Machine-learning estimates, not calculations

Compound & Symmetry & System & Functional & Remark & Result \\
\hline
4H-SiC & - & Al at a C site next to interstitial H & estimated HSE06 & shallow levels aren't counted & transition level above valence band (+1/0) 0.75 eV \\
HfO2 & Pca21 & C replacing a Hf atom next to In at a Hf site & ML-estimated HSE06 & shallow levels aren't counted & energy of the +1/0 transition below the conduction band bottom 5.07 eV \\
wurtzite AlN & - & Sn-on-Al substitution next to B at a site normally held by Al & ML-HSE06 & shallow levels aren't counted & thermodynamic charge transition level (+2/+1) from the valence band 0 eV \\
monoclinic ZrO2 & - & F_O substitutional defect in the first coordination shell of interstitial Mn & surrogate HSE06 & - & binding energy evaluated at the host's own trapped hole's level -0.68 eV \\